Estimated by a model fitted to DFT

With ML-predicted r²SCAN+rVV10, we obtain for a tetragonal GeO2 (110)/orthorhombic Rb2P3 (111) junction a separation work of 0.9 J m-2. With ML-predicted r²SCAN+rVV10, we obtain for Fm-3m Au(110) on Cmcm CaAg(010) a separation work of 2.7 J m-2. Calculations on Pm-3m RuAl(110) on Fm-3m LiBr(100) with ML-predicted r²SCAN+rVV10 (remark: this method failed a lab check: work of separation) yield a separation work of 0.5 J m-2. With ML-predicted r²SCAN+rVV10, we obtain for P6/mmm NdGa2(0001) on Fm-3m Pd(100) a separation work of 4.1 J m-2. Calculations on Zn (0001) deposited on Ta2O5 (111) (B-type pentoxide structure) with ML-predicted r²SCAN+rVV10 (remark: this method failed a lab check: a work of adhesion's change between two substrates) yield an ideal work of separation (W_sep) of 0.4 J m-2. Calculations on a hexagonal Nb5N6 (10-10)/cubic Fe4N (100) junction with ML-predicted r²SCAN+rVV10 yield a separation work of 4.1 J m-2. With ML-predicted r²SCAN+rVV10, we obtain for an orthorhombic Sb2S3 (100)/antiperovskite Sr3BiN (100) junction a separation work of 1 J m-2. Calculations on a tetragonal WSi2 (110)/hexagonal Nb4AlC3 (0001) junction with ML-predicted r²SCAN+rVV10 yield a separation work of 4.7 J m-2. With ML-predicted r²SCAN+rVV10, we obtain for a hexagonal Re (10-11)/orthorhombic Cu2GeTe3 (010) junction a separation work of 2.5 J m-2. Calculations on P63/mmc Be(0001) on C2/m NbSb2(001) with ML-predicted r²SCAN+rVV10 yield a separation work of 2.7 J m-2. With ML-predicted r²SCAN+rVV10, we obtain for a cubic SrHg (110)/fcc Pd (110) junction a separation work of 3.3 J m-2. Calculations on Ccce AuSn4(010) on I4/mcm Hf2Si(001) with ML-predicted r²SCAN+rVV10 yield a separation work of 3.2 J m-2.